Estimates, from a fitted model

# ML-estimated band gap [eV]; ML-estimated volume per atom [Å³]; ML-estimated Debye temperature [kelvin]; ML-estimated ΔH_f [eV/atom]
Zn₀.₉₄Cd₀.₀₆V₂O₆: 2.08 11.3 392 -2.24
Si₀.₇Ge₀.₃Sb: 0.75 27 230 0.00
PdSe₀.₀₅S₁.₉₅: 0.79 19.2 248 -0.27
Ba2Bi0.24As1.76Se5: 1.35 30 188 -1.14
As2 K4 Mn1: 1.01 33 189 -0.54
As3 Cs2 Na6: 0.67 30 198 -0.53
Cd0.01In0.97Te0.03As0.99: 0.53 28 238 -0.28
Ho1 Nb1 S4: 1.69 21 286 -1.56
Cd4GeS6Cr0.0047Sc0.0003: 2.50 23 225 -0.68
BiSCl₀.₉₅F₀.₀₅O₃: 3.35 17.4 224 -1.28
Ca2.95Sr0.05Be2Si3H2O12: 7.38 10.4 640 -3.03
Sb2 Te4 Zn1: 0.56 31 170 -0.24
Ca3 H2 I6 O22 Zn3: 4.04 14.2 282 -1.28
Pd2CI5: 1.84 32 106 0.02
Sr2Ni0.87Zn0.13TeO6 (C2/m): 3.89 12.3 389 -2.27
Cu₂Hg₀.₂₅Au₀.₇₅I₄: 1.36 31 126 -0.28